Hf3Zr6Ta3P8N2 (P2/m, No. 10) by ML-GGA-PBEsol → shear modulus G 98 GPa
silver tantalate/strontium stannate interface, (001) orientation, at the in-plane lattice constant of PbZr0.5Ti0.5O3 by an ML model of a dielectric-dependent hybrid + spin-orbit coupling (remark: this method failed a lab check) → conduction band lineup (second layer measured from the first layer) -0.11 eV
amorphous tellurium titanium oxynitride (Ti/(Te+Ti) = 0.05, N/(N+O) = 0.25) by an ML model of a learned potential → volumetric mass density 4.71 g/cc
BeZn2Se2Pt (Cmc21, No. 36) by ML-r²SCAN+rVV10 → bulk modulus K 90 GPa
ZrRhZn2 (Pmmn, No. 59) by ML-r²SCAN → predicted band gap 0.00 eV
magnesium orthosilicate (Mg2SiO4) (Pnma, No. 62), europium on the magnesium site (Eu_{Mg}) by ML-HSE (remark: further charges may be stable) → (+1/0) thermodynamic transition level above the valence band edge 3.67 eV
Ba3CuGe6Pt2 (P4mm, No. 99) by ML-r²SCAN → shear modulus G 34.1 GPa
NbMoAs(001) surface (P4/nmm, No. 129) by ML-r²SCAN → ΔE_OH* (r2SCAN) -0.05 eV
amorphous SiO2–HfO2 dielectric stack incorporating a layer of Tm–P–O with cation fractions of 50% Tm and 50% P by ML-r²SCAN (remark: a learned potential made the glass; this method failed a lab check; the HfO2 is largely crystalline) → change in threshold voltage -0.270 V
Rb2CsGaF6 (P21212, No. 18) by ML-r²SCAN → electron effective mass m* 0.52 m_0
ZrScGe (P4/nmm, No. 129), Zr–Sc antisite pair, charge: 0 by ML-r²SCAN → defect formation energy E_form of a closely spaced antisite pair 0.53 eV
Rb3Y3NpS8 (P21) by ML-r²SCAN → E_form -2.09 eV per atom
largely disordered Al3Ti on amorphous SiO2 by ML-r²SCAN (remark: a learned potential made the glass) → ideal work of separation with unrelaxed surfaces 1.08 J/m^2
amorphous Ge16As9Te55S20 by ML-r²SCAN+D3 (remark: a learned potential made the glass) → predicted E_g (without band tails) 1.15 eV
InGe2AsO8 (I-4m2, No. 119) by ML-r²SCAN → electron effective mass m* 0.273 m_0
film of Ti3Ir on CdZnTe2 (110) by ML-r²SCAN with HSE06 band edges (remark: this method failed a lab check) → electron injection barrier 0.36 eV
ordered K1.5Rb0.5Sb4Te5.25S1.75 (C2/c, No. 15) by ML-HSE06, on the structure from r²SCAN+rVV10 → ε_∞ (HSE06) 11.4
CsGa(NH2)4(001) surface (P4/n, No. 85), from the bulk band edges by ML-r²SCAN+rVV10 → ionization energy 4.42 eV
CuNbSe2 (Pnnm, No. 58) by ML-r²SCAN+rVV10 → shear modulus G 48.9 GPa
ML bismuth oxyiodide in contact with Td-WTe2 by ML-r²SCAN+rVV10 → work of separation without relaxation 0.21 J/m^2
β-Ga1.25Al0.75O3/β-AlGaO3 interface, (001) orientation, at the in-plane lattice constant of β-Al1.25In0.5Ga0.25O3 by an ML model of a dielectric-dependent hybrid + spin-orbit coupling (remark: this method failed a lab check) → conduction band lineup (second layer measured from the first layer) 0.26 eV
Y4As2S3 (P-3m1, No. 164), phosphorus on the sulfur site (P_{S}) by ML-r²SCAN with HSE06 band edges (remark: further charges may be stable) → (0/-1) thermodynamic transition level above the valence band edge 0.26 eV
a-Ag0.76Se0.24 by ML-r²SCAN+rVV10 (remark: a learned potential made the glass) → volumetric mass density 8.24 g/cc
double-layer AuBr by ML-r²SCAN+rVV10 (remark: this method failed a lab check) → separation work 0.255 J/m^2
Dy3ThRu3 (R3m, No. 160) by ML-r²SCAN → shear modulus G 32.6 GPa
Na5TaO5 (C2/m), interstitial O by ML-r²SCAN with HSE06 band edges (remark: further charges may be stable) → (0/-1) thermodynamic transition level above the valence band edge 1.95 eV
BaGeO3/PbZr0.5Hf0.5O3 on PbHfO3(001) by an ML model of a dielectric-dependent hybrid + spin-orbit coupling (remark: this method failed a lab check) → conduction band lineup (second layer measured from the first layer) 2.39 eV
TiNi12In2Ga13 (F-43m, No. 216) by ML-r²SCAN+rVV10 → bulk modulus K 154 GPa
NiP on GaAs(001) by ML-r²SCAN with HSE06 band edges (remark: this method failed a lab check) → electron injection barrier 0.73 eV
ML bismuth oxyiodide in contact with cobalt disilicide (111) by ML-r²SCAN+rVV10 → work of separation without relaxation 0.28 J/m^2
MnSi (Pnma), Si and Mn on each other's sites, charge: 0 by ML-r²SCAN → defect formation energy E_form of a closely spaced antisite pair 3.18 eV
ordered Sc2AgIn0.5Al0.5 (R-3m, No. 166) by ML-r²SCAN → predicted band gap 0.00 eV